a-Si-Al-O-N (cation ratio Si:Al = 86:14, N/(N+O) = 0.38) | ML-r2SCAN with HSE06's shift (remark: a learned potential made the glass; this method failed a lab check) | predicted Tauc gap: 5.44 eV
a-Ge–As–Se (5 at.% Ge, 21 at.% As and 74 at.% Se) | ML-r2SCAN with HSE06's shift (remark: a learned potential made the glass; this method failed a lab check) | predicted Tauc gap: 1.59 eV
amorphous hafnium germanium oxide (Ge/(Hf+Ge) = 0.27) | ML-r2SCAN with HSE06's shift (remark: a learned potential made the glass; this method failed a lab check) | predicted Tauc gap: 5.28 eV
a-Si-Mg-O-N (cation ratio Si:Mg = 79:21, N/(N+O) = 0.25) | ML-r2SCAN with HSE06's shift (remark: a learned potential made the glass; this method failed a lab check) | predicted Tauc gap: 5.61 eV
amorphous Ge22Te38Se19S21 | ML-r2SCAN with HSE06's shift (remark: a learned potential made the glass; this method failed a lab check) | predicted Tauc gap: 1.01 eV
a-Al-Si-Sc-O-N (cation ratio Al:Si:Sc = 46:42:12, N/(N+O) = 0.5) | ML-r2SCAN with HSE06's shift (remark: a learned potential made the glass; this method failed a lab check) | predicted Tauc gap: 4.49 eV
a-SiBZnO<sub>x</sub> (Si:B:Zn = 57:25:18) | ML-r2SCAN with HSE06's shift (remark: a learned potential made the glass; this method failed a lab check) | predicted Tauc gap: 5.50 eV
a-BBiZrNbO<sub>x</sub> (B:Bi:Zr:Nb = 59:23:12:6) | ML-r2SCAN with HSE06's shift (remark: a learned potential made the glass; this method failed a lab check) | predicted Tauc gap: 4.34 eV
amorphous Si53C41P6 oxide | ML-r2SCAN with HSE06's shift (remark: a learned potential made the glass; this method failed a lab check) | predicted Tauc gap: 7.25 eV
amorphous Si56La33Pb11 oxide | ML-r2SCAN with HSE06's shift (remark: a learned potential made the glass; this method failed a lab check) | predicted Tauc gap: 5.15 eV
a-SnMgInTiO<sub>x</sub> (Sn:Mg:In:Ti = 32:25:25:18) | ML-r2SCAN with HSE06's shift (remark: a learned potential made the glass; this method failed a lab check) | predicted Tauc gap: 3.38 eV
a-Y-O-N (N/(N+O) = 0.6) | ML-r2SCAN with HSE06's shift (remark: a learned potential made the glass; this method failed a lab check) | predicted Tauc gap: 2.75 eV
amorphous silicon aluminum boron calcium oxide (Al/(Si+Al+B+Ca) = 0.05, B/(Si+Al+B+Ca) = 0.03, Ca/(Si+Al+B+Ca) = 0.03) | ML-r2SCAN with HSE06's shift (remark: a learned potential made the glass; this method failed a lab check) | predicted Tauc gap: 7.58 eV
a-TiNbGeZrO<sub>x</sub> (Ti:Nb:Ge:Zr = 58:27:9:6) | ML-r2SCAN with HSE06's shift (remark: a learned potential made the glass; this method failed a lab check) | predicted Tauc gap: 4.10 eV
a-Hf-Ta-O-N (cation ratio Hf:Ta = 53:47, N/(N+O) = 0.5) | ML-r2SCAN with HSE06's shift (remark: a learned potential made the glass; this method failed a lab check) | predicted Tauc gap: 3.15 eV
a-HfBaZrO<sub>x</sub> (Hf:Ba:Zr = 67:29:4) | ML-r2SCAN with HSE06's shift (remark: a learned potential made the glass; this method failed a lab check) | predicted Tauc gap: 5.44 eV